AlP0.6875As0.3125/InP0.0625As0.9375 heterostructure grown on CdSe(001) | ML-HSE06 + SOC (remark: this method failed a lab check) | conduction-band offset (InAs0.9375P0.0625 minus AlAs0.3125P0.6875) -0.51 eV
magnesium titanium sulfide Mg2TiS4 in Imma, no. 74 | ML-hybrid DFT (HSE06) | estimated band-gap energy 1.26 eV
non-crystalline S57Se26Si17 | ML-r2SCAN+D3 (remark: a learned potential made the glass) | per-atom formation energy -0.24 eV atom⁻¹
Y3Sc6Al3Ru4 in P-1 | ML-DFT (r2SCAN) | estimated band-gap energy 0.00 eV
CaGeMnO5 in C2/c, no. 15 | ML-DFT (r2SCAN) | static εr 18.8
La2Co5B4 in Fmmm | ML-r2SCAN+rVV10 | bulk modulus B 177 GPa
non-crystalline Si43Ge38Te19 | ML-r2SCAN with HSE06's shift (remark: a learned potential made the glass; this method failed a lab check) | estimated optical band gap Eg from the Tauc plot 0.68 eV
Y2B5 in Cmcm | ML-r2SCAN+D4 | enthalpy of formation -0.63 eV atom⁻¹
Na3Y3HfS8 in R-3m, interstitial Na | an ML model of the study of a defect (r2SCAN+rVV10, against HSE06's band edges) (remark: further charges may be stable) | E_form (mid-gap Fermi level, growth conditions favoring the defect) -0.68 eV
intermetallic TcCu3(0001) slab in P-6m2, no. 187 | ML-DFT (r2SCAN) | surface energy γ 1.58 J/m2
Hf9Sn3Ge4O16 in P1 | ML-DFT (r2SCAN) (remark: without LO-TO splitting) | maximum zone-center phonon frequency (no LO-TO splitting) 707 cm^-1
SrSn2As2(0001) on Ge(110) | ML-r2SCAN+rVV10 (remark: this method failed a lab check) | separation work 0.73 J/m2
indium aluminum oxide In3Al5O12 in Ia-3d, no. 230, (110) face, from the bulk band edges | ML-DFT (r2SCAN) | IP 7.67 eV
Zr(0001) on MgWO4(−111) | ML-r2SCAN+rVV10 with HSE06 band edges | Schottky barrier Φn 0.65 eV
AgIn2AlSb2Te2 in P-421m | ML-hybrid DFT (HSE06) | estimated band-gap energy 0.92 eV
Ac2O2Te5 in Cmcm, no. 63 | ML-DFT (r2SCAN) | G 19.5 GPa
non-crystalline Si0.87Ti0.08Ta0.05O1.06N0.65 | an ML model of a learned potential | mass density 2.99 g/cm^3
BaAgTeF in P4/nmm, Sr on Ag's site | ML-DD-RSH-CAM (remark: further charges may be stable) | (0/+1) charge transition level above the VBM 2.65 eV
LiAlAs2Te6·H2Te in P1, no. 1 | ML-DFT (r2SCAN) | static εr 18.6
PtAs2(100) on Hf5Te4(110) | ML-r2SCAN+rVV10 (remark: this method failed a lab check) | separation work 1.33 J/m2
MgSiH4C6NO9 in P-1, no. 2 | ML-r2SCAN+rVV10 | CBM effective mass 7.6 m₀
WSi2(101) on HfRu(100), fit 3 | ML-r2SCAN+rVV10 (remark: this method failed a lab check) | separation work 4.43 J/m2
Ca3Sn2Mo7W7S28 in P-1, no. 2 | ML-DFT (r2SCAN) | bulk modulus B 55 GPa
Sn0.125Ge0.875/Si0.4375Ge0.5Sn0.0625 heterostructure grown on Si0.75Ge0.25(001) | ML-HSE06 + SOC (remark: this method failed a lab check) | conduction-band offset (Si0.4375Ge0.5Sn0.0625 minus Ge0.875Sn0.125) -0.10 eV
non-crystalline Te51S44P5 | ML-r2SCAN+rVV10 (remark: a learned potential made the glass) | Young's modulus 16.6 GPa
non-crystalline SnO2-Al2O3-In2O3 (22.2 mol% Al2O3 and 16.7 mol% In2O3, balance SnO2) | ML-DFT (r2SCAN) (remark: a learned potential made the glass) | εs 13.3
Li2MnAlCrO5 in R3m | ML-r2SCAN+U | bulk modulus B 146 GPa
La5Si3 in P63/mcm, La migration by the vacancy mechanism, path: the easiest | ML-r2SCAN on a learned potential's paths | barrier height for migration 0.71 eV
Hf in P63/mmc, no. 194, Pt at infinite dilution | ML-DFT (r2SCAN) | heat of solution with respect to the pure elemental solute -0.97 eV
LaLuO3/Pb0.5Sr0.5SnO3 heterostructure grown on Ba0.5Pb0.5SnO3(001) | an ML model of a dielectric-dependent hybrid + SOC (remark: this method failed a lab check) | valence-band offset (LaLuO3 minus Sr0.5Pb0.5SnO3) 0.04 eV
La0.5Bi0.5Al0.5Sc0.5O3/KTaO3 heterostructure grown on CaZr0.75Hf0.25O3(001) | an ML model of a dielectric-dependent hybrid + SOC (remark: this method failed a lab check) | valence-band offset (La0.5Bi0.5Al0.5Sc0.5O3 minus KTaO3) 0.68 eV
Cd0.3125Hg0.6875Te/Mg0.125Cd0.875Te heterostructure grown on InSb(110) | ML-HSE06 + SOC (remark: this method failed a lab check) | valence-band offset (Hg0.6875Cd0.3125Te minus Cd0.875Mg0.125Te) 0.42 eV